Task: estimate the ML-r²SCAN with HSE06 band edges result for interstitial hydrogen in Bi4Ta2O11 [P-1, #2] (in the growth limit that most favours this defect) (remark: further charges may be stable).
Answer: formation energy at the VBM for charge state -1 4.5 eV

Task: estimate the ML-r2SCAN result for SrScZrAs3 [P21/m].
Answer: SOC-corrected formation energy -1.4 eV atom⁻¹

Task: estimate the ML-r²SCAN, against HSE06's band edges result for interstitial H in CoBC4N4 [P-43m].
Answer: depth ΔE of the deepest defect level from the closer of E_c and E_v 2.3 eV

Task: estimate the ML-r²SCANh result for Ba2ZnRhO6 [Fm-3m, #225].
Answer: estimated band gap with SOC 1.0 eV

Q: What does ML-HSE06 give for Na2BaAg2Sb2 [R-3m, #166]?
A: The estimated band gap with SOC is 0.2 eV.

Task: estimate the ML-r2SCAN result for SrPd2Ga3 [P6/mmm].
Answer: spectral reflectance R(λ) at 633 nm 67 %

Q: What does ML-r2SCAN give for NiBi(AlO3)2 [C2/c, #15]?
A: The reflectivity at the dip is 11 %.

Task: estimate the ML-r²SCAN+U result for Mn3O2F5 [Immm].
Answer: stiffness matrix element C44 19 GPa